{"compound": "Ti₂In₅ on cadmium telluride (001)", "method": "ML-r²SCAN", "interface energy [J/m²]": 0.6}
{"compound": "Sc₃RuC₄ on α-Ga₂O₃(0001)", "method": "ML-r²SCAN", "interface energy [J/m²]": -4.0}
{"compound": "TiAl₂ on CdZnTe₂(001)", "method": "ML-r²SCAN", "interface energy [J/m²]": 0.9}
{"compound": "ruthenium aluminide on germanium(110)", "method": "ML-r²SCAN", "interface energy [J/m²]": 0.8}